At the ML-r2SCAN+D3 level, amorphous Si20Ga31As13Se36 (remark: a learned potential made the glass) shows a formation energy of -0.4 eV/atom.
At the ML-r2SCAN+D3 level, melt-quenched amorphous As36Ga6Se58 (remark: a learned potential made the glass) shows a formation energy of -0.1 eV/atom.
According to ML-r2SCAN+D3, melt-quenched amorphous As6Ge7Sb5Te82 (remark: a learned potential made the glass) has a formation energy of 0.1 eV/atom.
According to ML-r2SCAN+D3, melt-quenched amorphous Ga6Ge50Si4Te40 (remark: a learned potential made the glass) has a formation energy of 0.0 eV/atom.